Q: What does ML-DD-RSH-CAM give for a Mg antisite on the Al site in Mg<sub>2</sub>Al<sub>2</sub>S<sub>5</sub> (space group P-3m1) (remark: further charges may be stable)?
A: The transition level above valence band (0/-1) is 0.83 eV.

Task: estimate the ML-r2SCAN result for the (102) surface of Mn2SnZn (space group P4/mmm).
Answer: work function 4.30 eV

Q: What does ML-r²SCAN and HSE06 give for TlCu(TeS4)(SH) (space group P21/m)?
A: The electronic permittivity is 7.09.

Q: What does ML-r²SCAN+rVV10 give for CsAsH6 (space group R-3m)?
A: The hole mass is 1.26 m_e.

Q: What does ML-r2SCAN give for KGd<sub>18</sub>C<sub>18</sub>H<sub>12</sub>Cl (space group P312)?
A: The bulk modulus is 71 GPa.

Task: estimate the ML-r2SCAN result for Cl in Ag at 650 K.
Answer: free energy of segregation to grain boundaries -0.49 eV

Task: estimate the ML-r²SCAN with HSE06 band edges result for an Al-on-Hf substitution in alpha-HfW<sub>2</sub>O<sub>8</sub> (remark: further charges may be stable).
Answer: transition level above valence band (0/-1) 1.72 eV

Task: estimate the ML-r²SCAN+rVV10 with HSE06 band edges result for a Li antisite on the Th site in Li<sub>4</sub>ThTe<sub>4</sub> (space group P-3m1) (growth conditions most conducive to defect formation) (remark: further charges may be stable).
Answer: formation energy with Fermi level in mid gap 1.25 eV

Task: estimate the ML-r²SCAN with HSE06's shift result for amorphous Ge46In15Te24Se15 (remark: a learned potential made the glass; this method failed a lab check).
Answer: predicted Tauc gap 0.34 eV

Task: estimate the ML-r²SCAN+rVV10 with HSE06 band edges result for MoTe<sub>2</sub>(0001) (P6<sub>3</sub>/mmc) covered by NbP(001) (I4<sub>1</sub>md) (remark: this method failed a lab check).
Answer: electron barrier 0.40 eV

Task: estimate the ML-r²SCAN+rVV10 result for the Sb<sub>2</sub>TeSe<sub>2</sub> homobilayer (remark: this method failed a lab check).
Answer: work of separation 0.311 J/m²

Task: estimate the ML-r²SCAN+rVV10 result for amorphous B19As7Te74 (remark: a learned potential made the glass).
Answer: formation energy 0.07 eV/atom

Q: What does an ML model of the study of a defect (r²SCAN, against HSE06's band edges) give for P on Si's site in Ag6SiO4(SO4) (space group I41/amd) (remark: further charges may be stable)?
A: The defect's formation energy in mid-gap, under the growth that favours it is 0.42 eV.

Task: estimate the ML-r2SCAN result for TaRh<sub>3</sub> on top of InGaP<sub>2</sub>(110).
Answer: interface energy 0.30 J/m²

Q: What does ML-r2SCAN give for an Ag<sub>3</sub>Sc gate on a-HfO<sub>2</sub> (remark: a learned potential made the glass)?
A: The unrelaxed work of separation is 2.37 J/m².

Task: estimate the ML-HSE06 result for TmTe<sub>2</sub> (space group P4/nmm) (remark: 4f levels left out).
Answer: predicted band gap 0.00 eV

Q: What does ML-r²SCAN+rVV10 give for the (311) Li<sub>5</sub>IrPt<sub>4</sub>Sc<sub>6</sub> surface (space group F-43m)?
A: The surface energy is 1.49 J/m2.

Task: estimate the ML-r2SCAN result for the (30-31) CaCu<sub>3</sub>Sc<sub>2</sub> surface (space group P6/mmm).
Answer: surface energy 1.15 J/m2

Task: estimate the ML model of a learned potential result for amorphous Ge21Si10Sb10Te59.
Answer: density 5.17 g/cm³

Task: estimate the ML-r2SCAN result for Ca12P3I2N3Cl4 (space group P-1).
Answer: hole mass 7.1 m_e

Q: What does ML-r²SCAN+rVV10 give for the (110) YAgHg<sub>2</sub>F<sub>8</sub> surface (space group I422) (from the bulk band edges)?
A: The ionization potential is 6.62 eV.

Q: What does ML-r²SCAN+rVV10 give for the ZnGa<sub>2</sub>S<sub>4</sub> homobilayer (remark: this method failed a lab check)?
A: The work of separation is 0.383 J/m².

Task: estimate the ML-r2SCAN result for RbNa<sub>4</sub>NpBr<sub>15</sub> (space group Pnma).
Answer: electronic permittivity by r2SCAN 3.52

Q: What does ML-r²SCAN+rVV10 give for Fm-3m TaC(100) on P-3m1 TiS2(0001) (remark: this method failed a lab check)?
A: The work of separation is 1.20 J/m².